ML-r²SCAN predicts that HfZr2Pd [P4/mmm] has a bulk modulus of 118 GPa.